Ga3CuY2 [R-3m] / ML-r2SCAN / plasma frequency ω_p: 4.65 eV
Mn4Ga3Si3Ge2Ir4 [P3m1], (0001) face / ML-r2SCAN / adsorption energy E_ads of H at the r2SCAN level: -0.40 eV
Mn5KGe3 [Cmcm], (010) face / ML-r2SCAN / WF: 2.60 eV
gadolinium oxide (110) (Ia-3) grown on cesium dichloroiodide (11-20) (R-3m) / ML-r²SCAN+rVV10 with HSE06 band edges (remark: 4f levels left out) / hole barrier from Gd2O3 into CsICl2: 0.16 eV
Im-3m Cr(111) on Fm-3m NaCl(100) / ML-r²SCAN+rVV10 (remark: this method failed a lab check) / work per unit area to separate the interface into two free surfaces: 0.53 J/m^2
junction between gallium arsenide and indium arsenide on a (001) AlAs substrate / ML-HSE06+SOC (remark: this method failed a lab check) / electron barrier from GaAs into InAs: -0.58 eV
LiNbO3-type MgGeO3, interstitial Ge (Ge(i)) / ML-r²SCAN with HSE06 band edges (remark: further charges may be stable) / trap level E_t − E_v (1+/0): 4.30 eV
amorphous Te0.4Ga0.36Si0.24 / ML-r²SCAN+rVV10 (remark: a learned potential made the glass) / Young's modulus: 43.7 GPa
amorphous Al84Si11Y5 oxide / ML-r²SCAN+rVV10 (remark: a learned potential made the glass) / mass density: 3.21 g/cm^3
Re6PtGa2 [P-62m], (0001) surface / ML-r2SCAN / γ_surf: 2.09 J/m^2
amorphous Si50La43Sc7 oxide / ML-r2SCAN (remark: a learned potential made the glass) / formation energy: -3.37 eV atom⁻¹
Lu3Ta electrode on amorphous zirconia / ML-r2SCAN (remark: a learned potential made the glass) / work of separation with slabs frozen at the interface geometry: 4.73 J/m^2
interface between AgZn and zinc selenide (110) / ML-r²SCAN with HSE06 band edges (remark: this method failed a lab check) / Schottky barrier height for electrons: 1.00 eV
NbZrSi [I4/mmm] / ML-r2SCAN / ρ(300 K): 18.7 μΩ·cm
Sc5B4 [P63/mmc], (10-10) surface / ML-r2SCAN / WF: 3.13 eV
Bi2Li2RbSbTe3Se3 [Cm] / ML-HSE06 / estimated E_g: 1.36 eV
In3AsSe3 [Cm], F on Se's site / ML-HSE06 (remark: further charges may be stable) / trap level E_t − E_v (1+/0): 0.87 eV
TiHf2N3 [P-3m1], (10-10) face / ML-r2SCAN / WF: 3.58 eV
Ni2AgCa [Cmcm], (100) face / ML-r2SCAN / γ_surf: 1.14 J/m^2
Au6YLa5 [Immm], (001) face / ML-r2SCAN / WF: 2.89 eV
TcSi3 electrode on amorphous alumina, interfacial oxygen 2 nm⁻² / ML-r2SCAN (remark: a learned potential made the glass) / work of separation with slabs frozen at the interface geometry: 1.99 J/m^2
Dy(IO3)3·2H2O [P-1], H migration by the vacancy mechanism, charge: 2, path: the easiest / ML-HSE06 on a learned potential's paths / diffusion energy barrier: 0.93 eV
aluminum arsenide (110) (F-43m) grown on bismuth oxyselenide (103) (I4/mmm) / ML-r²SCAN+rVV10 with HSE06 band edges / hole barrier from AlAs into Bi2O2Se: 0.61 eV
P4/nmm CaHBr(001) on P21/c La2Si2O7(001) / ML-r²SCAN+rVV10 with HSE06 band edges / hole barrier from CaHBr into La2Si2O7: 0.62 eV